ML-r2SCAN gives monoclinic ZrSrSiO₅ [C2/c] a CBM effective mass of 1.30 m0.
ML-HSE06+SOC predicts that the AlAs/GaP₁₋ₓSbₓ (x = 0.5) heterojunction on In₀.₂₅Al₀.₇₅As(001) (remark: this method failed a lab check) has an electron barrier from AlAs into GaP₀.₅Sb₀.₅ of 0.30 eV.
an ML model of a dielectric-dependent hybrid+SOC predicts that the SrHfₓTi₁₋ₓO₃ (x = 0.5)/Ba₀.₅Sr₀.₅Hf₀.₇₅Ti₀.₂₅O₃ heterojunction on SrTiO₃(001) (remark: this method failed a lab check) has an electron barrier from SrHf₀.₅Ti₀.₅O₃ into Ba₀.₅Sr₀.₅Hf₀.₇₅Ti₀.₂₅O₃ of -0.17 eV.
an ML model of a dielectric-dependent hybrid+SOC gives the SrSnₓTi₁₋ₓO₃ (x = 0.25)/AgNbO₃ heterojunction on NaTaO₃(001) (remark: this method failed a lab check) a hole barrier from SrSn₀.₂₅Ti₀.₇₅O₃ into AgNbO₃ of -1.05 eV.
ML-r2SCAN predicts that rhombohedral In₃Ca₄ [R3̄] has a ΔE_f of -0.50 eV/atom.
ML-r2SCAN predicts that the (110) surface of tetragonal Cu₃Pd₁₂V [P4/mmm] has a specific surface energy of 1.75 J/m².
ML-r2SCAN gives amorphous SiO2/HfO2 with an oxide layer of 75% Ce and 25% Tc (remark: a learned potential made the glass; this method failed a lab check; the HfO2 is largely crystalline) a ΔV_th of -0.452 V.
ML-r2SCAN+U gives tetragonal ThBrF [P4₂/mmc] a shear modulus of elasticity of 21.3 GPa.
ML-HSE06+SOC predicts that the AlAs₁₋ₓPₓ (x = 0.125)/CdS heterojunction on GaAs(001) (remark: this method failed a lab check) has an electron barrier from AlAs₀.₈₇₅P₀.₁₂₅ into CdS of -0.85 eV.
ML-r2SCAN+rVV10 gives tetragonal Nb₂Hf₄KTe₂S₂ [P4̄m2] a ΔE_f of -1.00 eV/atom.
ML-r2SCAN gives orthorhombic AlCo₂ [Cmcm] a plasma energy ħω_p of 5.71 eV.
ML-r2SCAN gives tetragonal Co₃In₃Zn₁₇ [P4/nmm] a predicted band-gap energy of 0.00 eV.